Surrogate-model predictions

P63/mcm Ti5Si3(0001) on Pmn21 Ag3PS4(010) was studied in ML-r2SCAN+rVV10 (remark: this method failed a lab check: work of separation), where its W<sub>sep</sub> equals 2.71 J/m^2.

PrMg<sub>2</sub>(111) deposited on boron subarsenide (01-12) was studied in ML-r2SCAN+rVV10 (remark: this method failed a lab check: work of separation), where its W<sub>sep</sub> equals 2.86 J/m^2.

ditungsten carbide (010) deposited on rhombohedral lanthanum aluminate (0001) was studied in ML-r2SCAN+rVV10 (remark: this method failed a lab check: work of separation), where its W<sub>sep</sub> equals 2.18 J/m^2.

Within ML-r2SCAN+rVV10, Pmmn Ag3Sn(100) on R-3 ZnTiO3(0001) (remark: this method failed a lab check: work of separation) is found to have a W<sub>sep</sub> of 0.89 J/m^2.

NbIr<sub>3</sub>(111) deposited on YMg(111) was studied in ML-r2SCAN+rVV10, where its W<sub>sep</sub> equals 3.65 J/m^2.

Within ML-r2SCAN+rVV10, triiron aluminide (110) deposited on barium calcium tungstate (110) (remark: this method failed a lab check: work of separation) is found to have a W<sub>sep</sub> of 1.6 J/m^2.

Within ML-r2SCAN+rVV10, magnesium diboride (10-10) deposited on niobium diboride (10-11) is found to have a W<sub>sep</sub> of 3.3 J/m^2.

magnesium titanate (10−14) with a cobalt(0001) overlayer was studied in ML-r2SCAN+rVV10 (remark: this method failed a lab check: a work of adhesion's change between two substrates), where its W<sub>sep</sub> equals 1.21 J/m^2.

Within ML-r2SCAN+rVV10, hafnium silicate (100) deposited on potassium telluride (111) is found to have a W<sub>sep</sub> of 0.29 J/m^2.

radium(100) deposited on lithium sulfide (110) was studied in ML-r2SCAN+rVV10 (remark: this method failed a lab check: work of separation), where its W<sub>sep</sub> equals 0.41 J/m^2.

Within ML-r2SCAN+rVV10, HoTl(111) deposited on neodymium monotelluride (100) is found to have a W<sub>sep</sub> of 1.27 J/m^2.

Within ML-r2SCAN+rVV10, yttrium tetraboride (100) deposited on potassium tetrachloroplatinate (100) (remark: this method failed a lab check: work of separation) is found to have a W<sub>sep</sub> of 0.72 J/m^2.

Within ML-r2SCAN+rVV10, LaGa<sub>2</sub>(10-12) deposited on calcium chloride (100) (remark: this method failed a lab check: work of separation) is found to have a W<sub>sep</sub> of 0.7 J/m^2.

Within ML-r2SCAN+rVV10, zirconium nitride (100) deposited on ruthenium aluminide (100) is found to have a W<sub>sep</sub> of 4.08 J/m^2.

palladium silicide (0001) with a Pt<sub>3</sub>Sn(111) overlayer was studied in ML-r2SCAN+rVV10 (remark: this method has passed no lab check, and failed one on pairs that react), where its W<sub>sep</sub> equals 2.89 J/m^2.

MgPd(110) deposited on SrGa<sub>4</sub>O<sub>7</sub>(001) was studied in ML-r2SCAN+rVV10 (remark: this method failed a lab check: work of separation), where its W<sub>sep</sub> equals 1.66 J/m^2.

Within ML-r2SCAN+rVV10, diplatinum silicide (112) deposited on Si<sub>3</sub>Ge(110) [diamond structure (100)] (remark: this method failed a lab check: work of separation) is found to have a W<sub>sep</sub> of 2.56 J/m^2.

hafnium disilicide (111) with a calcium(001) overlayer was studied in ML-r2SCAN+rVV10 (remark: this method has passed no lab check, and failed one on pairs that react), where its W<sub>sep</sub> equals 2.3 J/m^2.

Within ML-r2SCAN+rVV10, PtCoO<sub>2</sub>(0001) deposited on BaCu<sub>2</sub>O<sub>2</sub>(101) (remark: this method failed a lab check: work of separation) is found to have a W<sub>sep</sub> of 1.83 J/m^2.

thorium monotelluride (110) deposited on VIr<sub>3</sub>(100) was studied in ML-r2SCAN+rVV10, where its W<sub>sep</sub> equals 3.7 J/m^2.

Ir<sub>4</sub>Si<sub>5</sub>(001) deposited on PtCoO<sub>2</sub>(0001) was studied in ML-r2SCAN+rVV10, where its W<sub>sep</sub> equals 5.74 J/m^2.

neodymium monotelluride (100) deposited on LuIr<sub>2</sub>(110) was studied in ML-r2SCAN+rVV10, where its W<sub>sep</sub> equals 2.55 J/m^2.

BaAg<sub>2</sub>(011) deposited on ScAlN<sub>2</sub>(100) [wurtzite (11-20)] was studied in ML-r2SCAN+rVV10 (remark: this method failed a lab check: work of separation), where its W<sub>sep</sub> equals 1.09 J/m^2.

Within ML-r2SCAN+rVV10, Fd-3m SrPd2(111) on Fm-3m Al(111) is found to have a W<sub>sep</sub> of 2.54 J/m^2.